Machine-learning estimates, not calculations

m-HfO₂, complex formed by niobium replacing hafnium and tungsten replacing hafnium by ML-estimated HSE -> pairing energy (neutral defects, positive if bound) 0.05 eV